Surrogate-model predictions

Pd<sub>4</sub>Se(100)/YScO<sub>3</sub>(001) junction
functional: estimated r2SCAN+rVV10
remark: this method failed a lab check: work of separation
work of separation: 1.6 J/m²

PdGe(101)/V<sub>6</sub>Si<sub>5</sub>(110) junction
functional: estimated r2SCAN+rVV10
work of separation: 2.96 J/m²

R-3m NaYS2(10-14) on P4/nmm SrTiN2(001)
functional: estimated r2SCAN+rVV10
work of separation: 1.31 J/m²

Tl(0001) on a polar orthorhombic hafnia-structured ZrO<sub>2</sub>(100) substrate
functional: estimated r2SCAN+rVV10
remark: this method failed a lab check: a work of adhesion's change between two substrates
work of separation: 0.5 J/m²

R-3m Ba3Nb2O8(0001) on P63mc InN(10-10)
functional: estimated r2SCAN+rVV10
work of separation: 0.89 J/m²

CsICl<sub>2</sub>(01-12)/tetragonal BaTiO<sub>3</sub>(110) junction
functional: estimated r2SCAN+rVV10
work of separation: 0.5 J/m²

NiMnSb(111)/NiAl(110) junction
functional: estimated r2SCAN+rVV10
work of separation: 2.89 J/m²

Ni<sub>3</sub>Sn<sub>4</sub>(001)/CrGeTe<sub>3</sub>(0001) junction
functional: estimated r2SCAN+rVV10
remark: this method failed a lab check: work of separation
work of separation: 0.61 J/m²